Approximate values from a learned model for possibly hypothetical materials (not first-principles results)

[ML-r²SCAN+rVV10] LaBr₂F(1 0 0) (P2₁/m): IP = 7.66 eV
[ML-r²SCAN+rVV10] Al (110)/monolayer SnSe₂ junction: unrelaxed work of adhesion = 5.99 J m-2
[ML-DFT-r2SCAN] ZrW₂/c-BN (110) contact: energy per unit interface area = 3.32 J m-2
[ML-DFT-r2SCAN] KAlTi₂O₆ (C2/c): effective hole mass = 5.0 m_0
[ML-r²SCAN+rVV10] Sr2Ga3Ge (P-6m2), neutral Ga vacancy, Ga-rich: defect formation energy = 1.40 eV
[an ML model of a learned potential] non-crystalline Ga₄₆Ge₃₈Se₁₆: mass density = 4.81 g/cm^3
[ML-vdW-DF-cx] HfV₂N₂ (R3̄m): enthalpy of formation = -1.31 eV per atom
[ML-DFT-r2SCAN] Hf₂PdH₂ (I4/mmm): estimated bandgap energy = 0.00 eV
[an ML model of a dielectric-dependent hybrid+SOC] interface of PbHfO₃ with Sr₀.₅Pb₀.₅Hf₀.₇₅Ge₀.₂₅O₃, pseudomorphic on Sr₀.₅Pb₀.₅Ti₀.₇₅Ge₀.₂₅O₃(001) (remark: this method failed a lab check): valence-band edge of PbHfO₃ above that of Sr₀.₅Pb₀.₅Hf₀.₇₅Ge₀.₂₅O₃ = 0.06 eV
[ML-r²SCAN+U] Y₂CuO₄ (C2) (remark: without LO-TO splitting): highest optical phonon frequency at Γ = 604 cm⁻¹
[ML-HSE06+SOC] interface of InₓAl₁₋ₓAs (x = 0.5625) with AlAs₁₋ₓSbₓ (x = 0.8125), pseudomorphic on InAs(001) (remark: this method failed a lab check): conduction-band edge of AlAs₀.₁₈₇₅Sb₀.₈₁₂₅ above that of In₀.₅₆₂₅Al₀.₄₃₇₅As = 0.77 eV
[ML-DFT-r2SCAN] Nb4MoC4 (I4/m), (101) surface: work function Φ = 3.38 eV
[ML-r²SCAN+rVV10] C₆H₄MgN₂O₄S₃ (P2₁2₁2₁): electron band mass = 8.5 m_0
[ML-DFT-r2SCAN] IrPtSn₂ (Pmc2₁): plasma frequency = 4.34 eV
[ML-r²SCAN+rVV10 with HSE06 band edges] cubic ZnGa₂O₄ (110) on a tetragonal Ca₄Sb₂O (001) substrate, coincidence cell 2: valence-band edge of ZnGa₂O₄ above that of Ca₄Sb₂O = -3.85 eV
[ML-r²SCAN+rVV10 with HSE06 band edges] bcc Mo (110) on a β-In₂S₃ (001) substrate (remark: this method failed a lab check): barrier height Φ_Bn = 0.05 eV
[ML-GW (G0W0 from r²SCAN)] Ba₂Zr₃TeF₂₄ (Cm): estimated bandgap energy = 8.21 eV
[ML-r²SCAN+rVV10 with HSE06 band edges] tetragonal PaAs₂ (101) on a cubic Ge (100) substrate (remark: this method failed a lab check): barrier height Φ_Bn = 0.65 eV
[ML-DFT-r2SCAN] K2AgNbS4 (Fddd): electronic part of the relative permittivity at the r²SCAN level = 4.14
[ML-r²SCAN+rVV10] CoNiP4 (P2/m): G = 115 GPa
[ML-r²SCAN+rVV10] two-layer TaFeTe₃ (remark: this method failed a lab check): work of separation W_sep = 0.334 J m-2
[ML-r²SCAN+U] CuMgNiF₆ (C2/c): G = 38.6 GPa
[ML-DFT-HSE06] Nd₁₅Si₁₀S₄₀Br₃Cl₂ (P4̄m2) (remark: 4f levels left out): estimated bandgap energy = 3.21 eV
[ML-r²SCAN+rVV10] BaPtLa(101̄1) (P6̄m2): surface energy per unit area = 0.56 J m-2
[ML-DFT-r2SCAN] amorphous SiO₂/HfO₂ stack with an oxide layer whose cations are 75% polonium and 25% thulium (remark: a learned potential made the glass; this method failed a lab check; the HfO2 is largely crystalline): Vth change = -0.776 V
[ML-r²SCAN+rVV10 with HSE06 band edges] PdTe₂/monolayer HfS₂ junction (remark: this method failed a lab check): barrier height Φ_Bn = 0.29 eV
[ML-r²SCAN with HSE06 band edges] ScIn3 on Ge(111) (remark: this method failed a lab check): barrier height Φ_Bn = 0.37 eV
[ML-r²SCAN+rVV10] Na2Ag3Br8 (C2/m): plasma frequency = 1.21 eV
[ML-r²SCAN+rVV10] LiY₂AgS₄(0 0 1) (P2/m): surface energy per unit area = 0.56 J m-2
[ML-DFT-r2SCAN] Li₄Si₆Ir₃Au₂ (P4mm), paired Au-on-Ir and Ir-on-Au antisites, charge: 0: energy cost of swapping two nearby atoms = 0.56 eV
[ML-DFT-r2SCAN] Ca₃WO₆ (R3̄) (remark: without LO-TO splitting): highest optical phonon frequency at Γ = 814 cm⁻¹
[ML-r²SCAN+U, with HSE06's ε∞] Ca2HfNiO5 (I23): low-frequency dielectric constant = 21.1